# Values estimated by a neural network for materials that may not exist (not first-principles results)

## single-layer ZrS3 supported on Nb2CS2
ML-r2SCAN+rVV10 results
unrelaxed W_sep: 0.29 J/m²

## a-Si0.76Ca0.24OxNy (N/(N+O) = 0.43)
ML-r2SCAN with HSE06's shift results
remark: a learned potential made the glass; this method failed a lab check
predicted optical gap E_opt from Tauc extrapolation: 5.24 eV

## ZnCdF4 (I4/mcm)
ML-r²SCAN results
remark: without LO-TO splitting
highest Γ-point phonon frequency: 479 cm^-1

## YTi2Zn2Co3 (Cmmm)
ML-r²SCAN results
predicted E_gap: 0.00 eV

## BeSnAsP (I212121)
ML-r²SCAN results
average electron effective mass: 0.37 m_e

## Zn2SnSiAs4 (I-4), lithium atom occupying a zinc lattice site (LiZn)
ML-DD-RSH-CAM results
remark: further charges may be stable
ε(0/1-) − Ev: 0.00 eV

## MnFe7Sn2F14 (P-62m)
ML-r²SCAN results
formation energy from the elements: -2.06 eV atom⁻¹

## Na4SnO4 (P-1)
ML-r²SCAN results
predicted E_gap: 2.73 eV

## Nb2CoSi2 (Immm)
ML-r²SCAN results
formation energy from the elements: -0.67 eV atom⁻¹

## Nb5Ru4Sn4 (I4/m), interchange of one Nb atom and one Ru atom, charge: 0
ML-r²SCAN results
energy cost of swapping two nearby atoms: 0.60 eV

## Sc12Co5Te (123) (Immm)
ML-GGA-PBEsol results
vacuum work function: 3.43 eV

## BaGeTeO6 (P312), K on Ba's site, in the growth that favours it most
ML-r2SCAN with HSE06 band edges results
remark: further charges may be stable
ΔHf (EF = E_VBM + Eg/2): 0.63 eV

## a-As16P52Se32
ML-r2SCAN with HSE06's shift results
remark: a learned potential made the glass; this method failed a lab check
predicted optical gap E_opt from Tauc extrapolation: 1.35 eV

## LaRh2Al2 (I4/mmm), (211) surface
ML-RPBE results
ΔE_ads(CH3) at the RPBE level: 0.51 eV

## amorphous Al80Si12Y8 oxide
ML-r2SCAN+rVV10 results
remark: a learned potential made the glass
mass density ρm: 3.26 g/cm³

## amorphous Ge16Se26Te58
ML-r2SCAN+rVV10 results
remark: a learned potential made the glass
tensile modulus: 17.4 GPa

## SrCa2GeS4 (Pmn21)
ML-r²SCAN results
average electron effective mass: 0.50 m_e

## NiY2B4O10 (P21/c)
ML-r2SCAN+U results
average electron effective mass: 16.7 m_e

## Sr0.5Pb0.5Hf0.25Ge0.75O3/YAlxIn1−xO3 (x = 0.75) heterojunction, (001) orientation, at the in-plane lattice constant of Sr0.5Pb0.5Hf0.25Ge0.75O3
an ML model of a dielectric-dependent hybrid+SOC results
remark: this method failed a lab check
valence-band offset (Sr0.5Pb0.5Hf0.25Ge0.75O3 minus YAl0.75In0.25O3): 0.91 eV

## SiO2–NbHf interface
ML-r²SCAN results
remark: a learned potential made the glass; this method failed a lab check
effective work function (EWF): 3.80 eV

## MgSe (P63mc), aluminum atom occupying a magnesium lattice site (AlMg), at the chemical potential limit most favorable to the defect
ML-r2SCAN+rVV10 with HSE06 band edges results
remark: further charges may be stable
ΔHf (EF = E_VBM + Eg/2): -0.41 eV

## Li2InGaS4 (I-4)
ML-r2SCANh results
optical dielectric constant: 4.42

## Sn5BiTe4 (Immm)
ML-r2SCAN+rVV10 results
compression modulus: 47.2 GPa

## SrFe2O4 (10-2) (P21)
an ML model of the study of adsorption in HSE06 (starting from r2SCAN's structures) results
HSE06 adsorption energy of OH: 0.55 eV

## NiAl(110) on top of NaF(001)
ML-r2SCAN+rVV10 results
remark: this method failed a lab check
interfacial work of separation: 0.40 J/m²

## amorphous Ta48Fe22Si16Y14 oxide
ML-r²SCAN results
remark: a learned potential made the glass
predicted Eg including tail states: 3.41 eV

## Se in Co at 650 K
ML-r²SCAN results
ΔG_seg (bulk → GB): -0.78 eV

## Th3P4(100) [I-43d]/Al5C3N(0001) [P63/mmc] junction
ML-r2SCAN+rVV10 results
remark: this method failed a lab check
interfacial work of separation: 0.99 J/m²

## HoTl(100) [Pm-3m]/Y2SiO5(20-1) [C2/c] stack
ML-r2SCAN+rVV10 with HSE06 band edges results
remark: this method failed a lab check; 4f levels left out
electron Schottky barrier: 1.18 eV

## amorphous Sb85La15 oxynitride with 12% N
ML-HSE results
remark: a learned potential made the glass
predicted Eg including tail states: 3.19 eV

## CaCoOSe (P63mc)
ML-HSE06 with spin-orbit coupling where it matters, over all directions results
average electron effective mass: 4.3 m_e

## V3Co3W (Immm)
ML-r²SCAN results
remark: without LO-TO splitting
highest Γ-point phonon frequency: 322 cm^-1